Estimates, from a fitted model

Columns: ML-estimated band gap [electron-volts]; ML-estimated bulk modulus K [GPa]; ML-estimated melting temperature [kelvin]; ML-estimated formation enthalpy [eV/atom]
Si0.95Ge0.05Pt2S6 is 1.48, 48.5, 1195, -0.52
La2O9S3 is 5.94, 46.5, 1073, -2.43
RbSbCl6 is 3.28, 9.6, 535, -1.27
Gd0.33Sm0.67ScO3 is 5.60, 175, 2374, -3.89
CrPS2 is 0.99, 41.8, 1210, -0.65
Zn2.01Cd0.99P2 is 1.08, 70, 1180, -0.30
Sr0.288Ca0.3Ba0.012MoPb0.4O4 is 3.50, 73, 1448, -2.30
H2RuSe3 is 1.11, 38.7, 742, -0.24
CaHo2O4 is 5.50, 122, 2413, -3.73
Au2S3Tl2 is 1.43, 26.2, 761, -0.22
Ba0.94Fe0.06Se2 is 1.34, 35.9, 1226, -1.52
As2Te0.18Se2.82 is 1.63, 19.5, 631, -0.14
Ca2N2Pd is 0.97, 87, 1580, -0.79
Cr2K3O12P3 is 2.93, 74, 1494, -2.57
Ba2SeO5 is 4.18, 62, 1517, -2.30
HgNdRbTe3 is 1.63, 22.1, 1141, -1.11